Estimated by a model fitted to DFT

- La (111)/LiF (001) interface: surrogate r²SCAN+rVV10 (remark: this method failed a lab check: a work of adhesion's change between two substrates) ideal work of separation (W$_{sep}$) 0.3 J/m²
- hexagonal InN (11$\bar{2}$0) covered by half-Heusler LiAlSi (100): surrogate r²SCAN+rVV10 separation work 2.85 J/m²
- Ni (001)/Na$_{2}$O (111) interface: surrogate r²SCAN+rVV10 (remark: this method failed a lab check: a work of adhesion's change between two substrates) ideal work of separation (W$_{sep}$) 0.68 J/m²
- Tl (0001)/TiB (101) interface: surrogate r²SCAN+rVV10 (remark: this method has passed no lab check, and failed one on pairs that react) ideal work of separation (W$_{sep}$) 1.77 J/m²
- L10 MnPt (001) covered by delafossite PtCoO$_{2}$ (0001): surrogate r²SCAN+rVV10 separation work 5.78 J/m²
- F-43m AlAs(110) on P63mc CdBr2(0001): surrogate r²SCAN+rVV10 separation work 0.17 J/m²
- Pm-3n Mo3Si(110) on Ia-3 Sc2O3(110): surrogate r²SCAN+rVV10 (remark: this method failed a lab check: work of separation) separation work 2.17 J/m²
- rutile CoF$_{2}$ (100) covered by cubic La$_{2}$O$_{3}$ (110): surrogate r²SCAN+rVV10 separation work 1.26 J/m²
- cubic ScSe (100) covered by cubic YSe (100): surrogate r²SCAN+rVV10 separation work 0.46 J/m²
- tetragonal MgF$_{2}$ (110) covered by antiperovskite Na$_{3}$OCl (100): surrogate r²SCAN+rVV10 separation work 0.77 J/m²
- I4/m Ti4O5(101) on P63/mmc Hf2S(10-10): surrogate r²SCAN+rVV10 separation work 2.65 J/m²
- tetragonal Cs$_{2}$HgO$_{2}$ (110) covered by orthorhombic ScGe$_{2}$ (021): surrogate r²SCAN+rVV10 (remark: this method failed a lab check: work of separation) separation work 0.68 J/m²
- hexagonal TaSi$_{2}$ (10$\bar{1}$0) covered by tetragonal Mn$_{2}$Au (001): surrogate r²SCAN+rVV10 separation work 3.53 J/m²
- orthorhombic ScAlN$_{2}$ (110) [wurtzite (10-10)] covered by tetragonal Mo$_{5}$Si$_{3}$ (110): surrogate r²SCAN+rVV10 (remark: this method failed a lab check: work of separation) separation work 2.3 J/m²
- zircon-type CaCrO$_{4}$ (110) covered by cubic YIr$_{2}$ (111): surrogate r²SCAN+rVV10 (remark: this method failed a lab check: work of separation) separation work 1.97 J/m²
- trigonal SnS$_{2}$ (0001) covered by tetragonal CuGaS$_{2}$ (101): surrogate r²SCAN+rVV10 separation work 0.3 J/m²
- L21 Co$_{2}$MnAl (110) covered by hexagonal NbSi$_{2}$ (10$\bar{1}$0): surrogate r²SCAN+rVV10 separation work 3.56 J/m²
- tetragonal Ta$_{2}$Ni (211) covered by fluorite-type NiSi$_{2}$ (111): surrogate r²SCAN+rVV10 separation work 4.35 J/m²
- cubic InSb (111)A covered by trigonal SnS$_{2}$ (0001): surrogate r²SCAN+rVV10 separation work 0.28 J/m²
- AgMg (110)/BiOCl (001) interface: surrogate r²SCAN+rVV10 (remark: this method failed a lab check: a work of adhesion's change between two substrates) ideal work of separation (W$_{sep}$) 0.44 J/m²
- hexagonal WC (11$\bar{2}$0) covered by β-WP$_{2}$ (010): surrogate r²SCAN+rVV10 separation work 3.24 J/m²
- hexagonal Na$_{3}$P (10$\bar{1}$0) covered by cubic Si (111): surrogate r²SCAN+rVV10 separation work 1.48 J/m²
- rhombohedral Cs$_{2}$O (0001) covered by orthorhombic V$_{2}$B$_{3}$ (111): surrogate r²SCAN+rVV10 (remark: this method failed a lab check: work of separation) separation work 0.6 J/m²
- orthorhombic IrGe (001) covered by tetragonal CoSn$_{2}$ (110): surrogate r²SCAN+rVV10 separation work 2.24 J/m²
- Pm-3m FeRh(110) on Fm-3m Cu(100): surrogate r²SCAN+rVV10 separation work 3.95 J/m²
- half-Heusler TmNiSb (100) covered by orthorhombic TlI (001): surrogate r²SCAN+rVV10 separation work 1.01 J/m²
- trigonal Sc$_{2}$C (0001) covered by hexagonal Ti (10$\bar{1}$0): surrogate r²SCAN+rVV10 separation work 2.9 J/m²
- Pm-3n Nb3Pt(110) on P42/nmc ZrO2(001): surrogate r²SCAN+rVV10 (remark: this method failed a lab check: work of separation) separation work 2.87 J/m²
- cubic C (111) covered by tetragonal Hf$_{2}$Ge (101): surrogate r²SCAN+rVV10 (remark: this method failed a lab check: work of separation) separation work 5.1 J/m²
- cubic HoTe (100) covered by fcc Pb (111): surrogate r²SCAN+rVV10 separation work 0.88 J/m²
- Cu (001)/LaOCl (001) interface: surrogate r²SCAN+rVV10 (remark: this method failed a lab check: a work of adhesion's change between two substrates) ideal work of separation (W$_{sep}$) 0.53 J/m²
- Pm-3m CuAu3(110) on Fm-3m Ca(111): surrogate r²SCAN+rVV10 separation work 2.85 J/m²